AgZn–InP(001) interface; ML-r2SCAN with HSE06 band edges (remark: this method failed a lab check); electron barrier: 0.45 eV
Nb$_{5}$Si$_{3}$–AlN(000$\bar{1}$) interface; ML-r2SCAN with HSE06 band edges (remark: this method failed a lab check); electron barrier: 2.51 eV
ZrIr3 on Si(110), with segregated Sr; ML-r2SCAN with HSE06 band edges (remark: this method failed a lab check); electron barrier: 0.51 eV
CoGa$_{3}$–Si(110) interface, with Te segregation; ML-r2SCAN with HSE06 band edges (remark: this method failed a lab check); electron barrier: 0.34 eV
HfSi–GaN(10$\bar{1}$0) interface; ML-r2SCAN with HSE06 band edges (remark: this method failed a lab check); electron barrier: 0.70 eV
Hf$_{2}$Ga$_{3}$–CdSe(0001) interface; ML-r2SCAN with HSE06 band edges (remark: this method failed a lab check); electron barrier: -0.48 eV
Sc3CoC4 on InAlAs2(110); ML-r2SCAN with HSE06 band edges (remark: this method failed a lab check); electron barrier: 0.34 eV
Sc$_{3}$In–Ge(110) interface; ML-r2SCAN with HSE06 band edges (remark: this method failed a lab check); electron barrier: 0.47 eV
Lu$_{5}$Si$_{3}$–Si(111) interface, with Se segregation; ML-r2SCAN with HSE06 band edges (remark: this method failed a lab check); electron barrier: 0.27 eV
ScAs–InAlAs$_{2}$(110) interface; ML-r2SCAN with HSE06 band edges (remark: this method failed a lab check); electron barrier: 0.66 eV
ScIr–GaP(110) interface; ML-r2SCAN with HSE06 band edges (remark: this method failed a lab check); electron barrier: 1.01 eV
Hf$_{4}$CuSi$_{4}$–GaP(001) interface; ML-r2SCAN with HSE06 band edges (remark: this method failed a lab check); electron barrier: 1.01 eV
Cu3Se2 on InGaP2(110); ML-r2SCAN with HSE06 band edges (remark: this method failed a lab check); electron barrier: 1.01 eV
LaPd3 on ZnO(10-10); ML-r2SCAN with HSE06 band edges (remark: this method failed a lab check); electron barrier: -0.31 eV
Hf$_{4}$CuSi$_{4}$–GaN(0001) interface; ML-r2SCAN with HSE06 band edges (remark: this method failed a lab check); electron barrier: 0.33 eV
Y$_{5}$Ge$_{3}$–CdS(000$\bar{1}$) interface; ML-r2SCAN with HSE06 band edges (remark: this method failed a lab check); electron barrier: -0.02 eV
Y$_{5}$Si$_{3}$–GaN(10$\bar{1}$0) interface; ML-r2SCAN with HSE06 band edges (remark: this method failed a lab check); electron barrier: 0.85 eV
IrSn2 on CdTe(001); ML-r2SCAN with HSE06 band edges (remark: this method failed a lab check); electron barrier: 0.41 eV
PdCu–InP(001) interface; ML-r2SCAN with HSE06 band edges (remark: this method failed a lab check); electron barrier: 0.38 eV
ScNiSi–6H-SiC(000$\bar{1}$) interface; ML-r2SCAN with HSE06 band edges (remark: this method failed a lab check); electron barrier: 1.05 eV
CaPb$_{3}$–Si(001) interface; ML-r2SCAN with HSE06 band edges (remark: this method failed a lab check); electron barrier: 0.28 eV
Zr$_{3}$Cu$_{4}$Si$_{2}$–H-terminated diamond(001) interface; ML-r2SCAN with HSE06 band edges (remark: this method failed a lab check); electron barrier: 4.80 eV
Lu$_{5}$Si$_{3}$–Si(110) interface, with Bi segregation; ML-r2SCAN with HSE06 band edges (remark: this method failed a lab check); electron barrier: 0.30 eV
Hf$_{5}$Ge$_{3}$–6H-SiC(0001) interface; ML-r2SCAN with HSE06 band edges (remark: this method failed a lab check); electron barrier: 0.73 eV